{"compound": "arsenic pentoxide (As2O5)", "space_group": "P41212, No. 92", "system": "N substituting for O", "method": "ML-r2SCAN with HSE06 band edges", "remark": "further charges may be stable", "(+/0) CTL above the VBM [eV]": 0.6}